Neural-network predictions for materials that may not exist.

Calculations on a FZr3(012) slab (space group Cmcm) with ML-r²SCAN yield a γ_surf of 1.62 J/m^2. Calculations on a Cl4CsEr(110) slab (space group P2/c) with ML-r²SCAN+rVV10 yield a γ_surf of 0.22 J/m^2.